| Compound | Symmetry | Theory | Remark | Result |
|---|---|---|---|---|
| Co5 La1 O8 | No. 166 | ML-r²SCAN+U | - | mean electron effective mass 1.55 electron masses |
| GaAs–ZnMgS (Zn fraction 0.125) heterointerface, (110) orientation, at the in-plane lattice constant of InP | - | ML-HSE06 with spin–orbit coupling | this method failed a lab check | electron barrier from the first layer into the second 0.82 eV |
| V2Rh9Pd | P4/mmm | ML-DFT (r2SCAN) | - | plasma frequency 5.01 eV |
| amorphous Hf81Si10Y9 oxynitride with 50% N | - | ML-r²SCAN+rVV10 | a learned potential made the glass | Young's modulus 157 GPa |
| Nb1 O4 Rh1 | No. 109 | ML-DFT (r2SCAN) | without LO-TO splitting | highest zone-center phonon frequency 817 cm⁻¹ |
| BeAl₂O₄(101) (olivine structure)/Ni(111) interface | - | ML-r²SCAN+rVV10 | this method failed a lab check | work of separation 1.46 J/m² |
| Ga1 Hf1 Sc14 | No. 38 | ML-DFT (r2SCAN) | - | formation energy -0.03 eV per atom |
| Ir3 Mg6 O28 Pd3 Zn5 | No. 17 | ML-DFT (r2SCAN) | - | plasma frequency 0.63 eV |
| ZnSTe (Te fraction 0.3125)–ZnSe heterointerface, (001) orientation, at the in-plane lattice constant of ZnS₀.₇₅Te₀.₂₅ | - | ML-HSE06 with spin–orbit coupling | this method failed a lab check | electron barrier from the first layer into the second -0.08 eV |
| cubic InSb(110) deposited on wurtzite-derived Zn₂PN₃(100) | - | ML-r²SCAN+rVV10 | this method failed a lab check | work of separation 0.59 J/m² |
| cubic KCl(110)/cubic AgBr(111) junction | - | ML-r²SCAN+rVV10 with HSE06 band edges | - | valence offset (film less substrate) -2.02 eV |
| Ge2 Ir3 | No. 164 | ML-DFT (LDA) | - | shear modulus 94 GPa |